# Predictions of a model fitted to DFT

ML-r2SCAN run on BaBiGe(PO4)3 (space group P21) finished: r2SCAN E_g w/o SOC = 4.80 eV